orthorhombic Ba2Ca3O5 (space group No. 65) was studied in ML-r²SCAN, quasi-harmonic to first order, where its r2SCAN-calculated average linear thermal expansivity at T = 300 K equals 14 ppm/°C.

SrMg4O5 (space group Cmcm) was studied in ML-r²SCAN, quasi-harmonic to first order, where its r2SCAN-calculated average linear thermal expansivity at T = 300 K equals 13 ppm/°C.

Within ML-DFT-r2SCAN, cubic CoNi6Ga (space group No. 216) is found to have an average linear thermal expansion coefficient at 300 K of 12 ppm/°C.

monoclinic Ti3Sn2C2 (space group No. 11) was studied in ML-DFT-r2SCAN, where its average linear thermal expansion coefficient at 300 K equals 9 ppm/°C.

tetragonal CaZrN2 (space group No. 141) was studied in ML-r²SCAN, quasi-harmonic to first order, where its r2SCAN-calculated average linear thermal expansivity at T = 300 K equals 11 ppm/°C.

rhombohedral CsYIn4Zr2N8 (space group No. 166) was studied in ML-r²SCAN, quasi-harmonic to first order, where its r2SCAN-calculated average linear thermal expansivity at T = 300 K equals 8 ppm/°C.

Within ML-r²SCAN, quasi-harmonic to first order, monoclinic Na2Th3Cr12CO27 (space group No. 4) is found to have a r2SCAN-calculated average linear thermal expansivity at T = 300 K of 7 ppm/°C.

monoclinic Cu3HfO5 (space group No. 14) was studied in ML-r²SCAN, quasi-harmonic to first order, where its r2SCAN-calculated average linear thermal expansivity at T = 300 K equals 7 ppm/°C.